All results below come from a machine-learned surrogate that estimates what the named method would give; none is a calculation or measurement. Some random noise has been added.

The ML-estimated r2SCAN functional places the relaxed interfacial work of separation for a film of Pb(111) on Ti-ended Mn5Si3-type Ti5Si3(10-11) with S at 9.0 atoms per nm² at the interface (remark: not checked against measurements) at about 0.5 J/m².
The ML-estimated r2SCAN value of the segregation energy per dopant atom for the In (body-centred tetragonal)/Ge(110) heterointerface hosting the Nb_i defect (remark: an idealized interface) is -2.1 eV.
With ML-estimated HSE06, the pair binding energy (energy of the isolated neutral defects minus that of the neutral pair) for Al substituting for Si directly beside Se occupying one Si site in SiGe, ordered as zinc blende (the real alloy is random) is about 1.70 eV.
The ML-estimated r2SCAN bulk-to-interface transfer energy (dopant energy at the best interface site minus that in the semiconductor) for the Li_i defect at the boundary between Ge(001) and a film of PdIn (remark: an idealized interface) is about -0.5 eV.
The ML-estimated r2SCAN functional places the dopant segregation energy (positive if the dopant prefers the semiconductor interior to every interface site) for a single Ag interstitial at the interface between NbC and Si(001) (remark: an idealized interface) at about -2.0 eV.
Based on ML-estimated r2SCAN, the segregation energy (best interface site versus semiconductor bulk, negative values favour pile-up) for an interstitial Li atom located at the Ge(001)/Ir2Si (Co2Si type) boundary (remark: an idealized interface) is estimated at -1.2 eV.
For the neutral-pair binding energy of an interstitial Cr atom and Nb occupying one Sn site in adjacent positions in the SnO lattice, ML-estimated HSE06 yields about 0.2 eV.
System: the Sr_B substitutional defect in the first coordination shell of an extra Cu atom between lattice sites in cubic BN; functional: ML-estimated HSE06; pair binding energy (neutral charge states, negative if unbound): about 4.2 eV.
